Machine-learning estimates, not calculations

A complex of a Mg_Si substitution and Nb at a Si site in α-quartz SiO2 [P3221] was studied in ML-predicted HSE06, where its complex binding energy for total charge -2 equals 0.35 eV.
C at a site normally held by Zn directly beside substitutional Zn on the S site in sphalerite (ZnS) was studied in surrogate HSE06, where its binding energy (positive if they attract) (Fermi level at mid-gap) equals 2.72 eV.
Within estimated HSE06, an extra, interstitial H atom beside substitutional Nb on the Ga sublattice in β-Ga2O3 is found to have a binding energy for all-neutral constituents of 0.12 eV.
Iodine at a silicon site paired with an extra, interstitial nitrogen atom in silicon was studied in estimated HSE06, where its association energy for I_Si(+1) + N_i(-1) → I_Si–N_i(0) equals 1.36 eV.
Within estimated HSE06, the first-neighbour pair formed by substitutional Zn on the Al site and Fe substituting for Al in wurtzite AlN [P63mc] is found to have a Fermi-level-dependent binding energy at the valence band's top of 0.03 eV.
A single Zr atom replacing Ga paired with an extra N atom between lattice sites at nearest-neighbour distance in wurtzite GaN was studied in ML-HSE06, where its energy lowering upon pairing, Zr_Ga(+1) + N_i(-1) → Zr_Ga–N_i(0) equals 1.51 eV.
A nearest-neighbor pair of a missing O atom and Zn replacing a Ti atom in rutile TiO2 was studied in surrogate HSE06, where its pair binding energy (Zn_Ti(-2) + v_O(+2) → Zn_Ti–v_O(0)) equals 0.53 eV.
Substitutional Sn adjacent to vanadium in an interstitial position in Ge was studied in ML-estimated hybrid DFT (HSE06), where its E_bind for Sn_Ge^{0} + vanadium_i^{+} ⇌ (Sn_Ge–vanadium_i)^{+} (isolated defects minus complex) equals 0.12 eV.
The nearest-neighbour configuration of one N atom in an interstitial position and the C-on-O substitution in hexagonal La2O3 was studied in ML-predicted HSE06, where its reaction energy gain for C_O(+4) + N_i(-1) → C_O–N_i(+3) equals 2.87 eV.
Within ML-HSE06, a Be atom at an interstitial site beside C in place of one In atom in cubic In2O3 is found to have a binding energy (attraction positive) for C_In(+1) + Be_i(+2) + 2 e⁻ → C_In–Be_i(+1) of 1.51 eV.
The 1NN complex of substitutional Se on the O site with N substituting for O in θ-Al2O3 was studied in ML-HSE06, where its defect-pair binding energy for N_O(+1) + Se_O(+1) → N_O–Se_O(+2) equals 1.53 eV.
A F interstitial paired with an extra, interstitial Fe atom in 4H-SiC [P63mc] was studied in surrogate HSE06, where its fixed-charge binding energy for F_i(-1) + Fe_i(+1) → F_i–Fe_i(0) equals 0.97 eV.